crystal & symmetry & theory & unscreened free-carrier plasma energy ħω_p [eV] \\
\hline
silver telluride (AgTe2) & P-3m1, #164 & ML-r2SCAN+rVV10 & 7.35 \\
chromium ruthenium germanide (Cr3RuGe3) & C2/m, #12 & ML-DFT-r2SCAN & 1.90 \\
yttrium copper sulfide (Y3CuS2) & Immm, #71 & ML-DFT-r2SCAN & 3.13 \\
intermetallic Ti2Pt2In3 & Pma2, #28 & ML-DFT-r2SCAN & 2.63 \\
intermetallic Ca5Rh6Bi & Cmmm, #65 & ML-DFT-r2SCAN & 4.17 \\
BaZn3Mo2Pd16Rh & R-3m, #166 & ML-DFT-r2SCAN & 2.60 \\
intermetallic Ba3Sc2Ga2Sn2 & P3, #143 & ML-DFT-r2SCAN & 1.35 \\
Co9Ge14Rh & Fd-3m, #227 & ML-DFT-r2SCAN & 2.98 \\
intermetallic BaPdSn3 & I4mm, #107 & ML-DFT-r2SCAN & 4.48 \\
ZrZn4Si2 & P42/mnm & ML-DFT-r2SCAN & 3.77 \\
intermetallic EuSr2CaPt & P4/mmm, #123 & ML-DFT-r2SCAN & 2.41 \\
SrCoIn6 & P4/mmm & ML-DFT-r2SCAN & 4.18 \\
CaSc2Pd4Cu & R-3m & ML-DFT-r2SCAN & 4.92 \\
yttrium silicide (Y6Si5) & Ibam, #72 & ML-DFT-r2SCAN & 1.58 \\
intermetallic Cu16Be3Al2 & Fm-3m, #225 & ML-DFT-r2SCAN & 7.40 \\
indium nickel palladium sulfide (In2NiPd5S3) & P-62m, #189 & ML-DFT-r2SCAN & 2.39 \\
Y12Ag3SbTe7Se9 & P4mm & ML-DFT-r2SCAN & 2.89 \\
palladium platinum sulfide (Pd3PtS) & P21, #4 & ML-DFT-r2SCAN & 2.93 \\
barium gold platinum germanide (BaAuPtGe2) & I-4m2, #119 & ML-DFT-r2SCAN & 4.91 \\
Pr4Ge2N & I4/mmm, #139 & ML-DFT-r2SCAN & 2.47 \\
intermetallic SrPtCu3 & I4mm, #107 & ML-DFT-r2SCAN & 4.60 \\
intermetallic W2Cr2Al & R-3m, #166 & ML-DFT-r2SCAN & 3.34 \\
intermetallic MgPd5Au2 & Pbam, #55 & ML-DFT-r2SCAN & 4.46 \\
intermetallic CaPuMg3Os2 & P63/mmc, #194 & ML-DFT-r2SCAN & 2.49 \\